# Surrogate-model predictions for possibly hypothetical materials (not simulated directly)

Formula; Space group; Method; Average interband ε₂ between 800 and 2500 nm
Nb2VB; P4/mmm; ML-r2SCAN; 46
intermetallic Ca₂PdCu₄Al₃; P-4m2; ML-r2SCAN; 41